Formula & Method & Remark & Density [g/cm³] \\
\hline
amorphous Ge$_{25}$Si$_{21}$As$_{34}$Se$_{20}$ (at.%) & ML-r²SCAN+rVV10 & a learned potential made the glass & 4.3 \\
amorphous K$_2$O–SnO$_2$–In$_2$O$_3$ (33.6 mol% K$_2$O, 50.7 mol% SnO$_2$, 15.7 mol% In$_2$O$_3$) & ML-r²SCAN+rVV10 & a learned potential made the glass & 5.0 \\
amorphous Al$_{0.45}$Lu$_{0.34}$Nb$_{0.21}$O$_{0.73}$N$_{0.65}$ & ML-r²SCAN+rVV10 & a learned potential made the glass & 6.1 \\
amorphous TiO$_2$–ZrO$_2$–Nb$_2$O$_5$–BaO (54.9 mol% TiO$_2$, 22 mol% ZrO$_2$, 9.9 mol% Nb$_2$O$_5$, 13.2 mol% BaO) & ML-r²SCAN+rVV10 & a learned potential made the glass & 4.6 \\
amorphous Zn29Ge29B23Si19 oxide & ML-r²SCAN+rVV10 & a learned potential made the glass & 3.6 \\
amorphous ZnO–In$_2$O$_3$–SnO$_2$–Ga$_2$O$_3$ (62.5 mol% ZnO, 21.2 mol% In$_2$O$_3$, 12.5 mol% SnO$_2$, 3.8 mol% Ga$_2$O$_3$) & ML-r²SCAN+rVV10 & a learned potential made the glass & 6.2 \\
amorphous SnO$_2$–Al$_2$O$_3$–ZrO$_2$ (76.8 mol% SnO$_2$, 13 mol% Al$_2$O$_3$, 10.2 mol% ZrO$_2$) & ML-r²SCAN+rVV10 & a learned potential made the glass & 5.9 \\
amorphous In$_2$O$_3$–MgO–Lu$_2$O$_3$ (58.5 mol% In$_2$O$_3$, 30.5 mol% MgO, 11 mol% Lu$_2$O$_3$) & ML-r²SCAN+rVV10 & a learned potential made the glass & 6.8 \\
Fe$_{83}$Mg$_9$B$_8$ glass (at.%) & ML-r2SCAN & a learned potential made the glass & 6.8 \\
amorphous Ga9S49Te42 & ML-r²SCAN+rVV10 & a learned potential made the glass & 4.3 \\
Ta$_{63}$Cu$_{37}$ glass (at.%) & ML-r2SCAN & a learned potential made the glass & 14.4 \\
amorphous Al$_2$O$_3$–TeO$_2$–ZrO$_2$ (75.4 mol% Al$_2$O$_3$, 15.8 mol% TeO$_2$, 8.8 mol% ZrO$_2$) & ML-r²SCAN+rVV10 & a learned potential made the glass & 3.7 \\
amorphous Al$_2$O$_3$–ZnO (35.1 mol% Al$_2$O$_3$, 64.9 mol% ZnO) & ML-r²SCAN+rVV10 & a learned potential made the glass & 4.1 \\
amorphous In$_{62}$Sb$_4$Se$_{34}$ (at.%) & ML-r²SCAN+rVV10 & a learned potential made the glass & 6.1 \\
amorphous As$_{57}$Te$_{20}$Se$_{23}$ (at.%) & ML-r²SCAN+rVV10 & a learned potential made the glass & 4.9 \\
amorphous Si57Cu43 oxynitride with 38% N & ML-r²SCAN+rVV10 & a learned potential made the glass & 3.5 \\
amorphous Sn51Zn39Ga10 oxide & ML-r²SCAN+rVV10 & a learned potential made the glass & 6.2 \\
amorphous In$_{12}$Te$_{22}$S$_{66}$ (at.%) & ML-r²SCAN+rVV10 & a learned potential made the glass & 3.8 \\
amorphous P$_2$O$_5$–ZrO$_2$–La$_2$O$_3$ (46.2 mol% P$_2$O$_5$, 48.5 mol% ZrO$_2$, 5.3 mol% La$_2$O$_3$) & ML-r²SCAN+rVV10 & a learned potential made the glass & 3.6 \\
amorphous Si$_{19}$Sb$_{25}$Te$_{34}$S$_{22}$ (at.%) & ML-r²SCAN+rVV10 & a learned potential made the glass & 4.4 \\
amorphous Bi56Ga28As16 oxide & ML-r²SCAN+rVV10 & a learned potential made the glass & 7.1 \\
amorphous ZnO–Al$_2$O$_3$–SnO$_2$ (60.2 mol% ZnO, 20.5 mol% Al$_2$O$_3$, 19.3 mol% SnO$_2$) & ML-r²SCAN+rVV10 & a learned potential made the glass & 5.0 \\
amorphous Te$_{38}$Se$_{62}$ (at.%) & ML-r²SCAN+rVV10 & a learned potential made the glass & 5.0 \\
amorphous B60Mg25La15 oxynitride with 25% N & ML-r²SCAN+rVV10 & a learned potential made the glass & 3.4 \\
Co$_{73}$Si$_{18}$B$_9$ glass (at.%) & ML-r2SCAN & a learned potential made the glass & 7.8 \\
amorphous Fe$_{36}$Ge$_{33}$Te$_{31}$ (at.%) & ML-r²SCAN+rVV10 & a learned potential made the glass & 6.1 \\
amorphous In$_{17}$Sb$_{21}$Te$_{29}$S$_{33}$ (at.%) & ML-r²SCAN+rVV10 & a learned potential made the glass & 5.1 \\
amorphous Si$_{0.47}$Al$_{0.31}$Hf$_{0.22}$O$_{0.74}$N$_{0.74}$ & ML-r²SCAN+rVV10 & a learned potential made the glass & 4.7 \\
amorphous Ge19Sb12As9O60 & ML-r²SCAN+rVV10 & a learned potential made the glass & 4.7 \\
amorphous Si57Ni29Te9Hf5 oxide & ML-r²SCAN+rVV10 & a learned potential made the glass & 3.5 \\
amorphous Sn$_6$Ge$_5$Se$_{89}$ (at.%) & ML-r²SCAN+rVV10 & a learned potential made the glass & 4.3 \\
amorphous Cu47Hf33Sc20 oxide & ML-r²SCAN+rVV10 & a learned potential made the glass & 7.0 \\